Q: What does ML-HSE06 give for tetragonal Hf₂ON₂ in #139?
A: The estimated bandgap energy is 3.1 eV.

Q: What does ML-HSE06+D3 give for rhombohedral HfTi₂N₄ in #166?
A: The estimated bandgap energy is 0.9 eV.

Task: estimate the ML-HSE06 result for tetragonal La₂Ir₃RuGe₄ in #115.
Answer: estimated bandgap energy 0.0 eV

Task: estimate the ML-HSE06 result for CuGaS2 in I-42d.
Answer: estimated bandgap energy 2.2 eV